| Compound | Method | Remark | Effective workfunction Φ_eff [eV] |
|---|---|---|---|
| CaSc/a-HfO2 gate stack, with 4.5 interfacial O atoms per nm² | ML-DFT-r2SCAN | a learned potential made the glass; this method failed a lab check | 3.29 |
| Bi3Ta/a-HfO2 gate stack, with 2 interfacial O atoms per nm² | ML-DFT-r2SCAN | a learned potential made the glass; this method failed a lab check | 4.48 |
| AuTi/a-ZrO2 gate stack | ML-DFT-r2SCAN | a learned potential made the glass; this method failed a lab check | 3.89 |
| largely disordered PbRu on amorphous ZrO2 | ML-DFT-r2SCAN | a learned potential made the glass; this method failed a lab check | 4.19 |
| crystalline MoTa/a-HfO2 gate stack, with 4.5 interfacial O atoms per nm² | ML-DFT-r2SCAN | a learned potential made the glass; this method failed a lab check | 4.07 |
| MoNb on amorphous HfO2 | ML-DFT-r2SCAN | a learned potential made the glass; this method failed a lab check | 3.78 |
| crystalline TaWN2/a-Al2O3 gate stack | ML-DFT-r2SCAN | a learned potential made the glass; this method failed a lab check | 4.83 |
| AuMn on amorphous SiO2 | ML-DFT-r2SCAN | a learned potential made the glass; this method failed a lab check | 4.52 |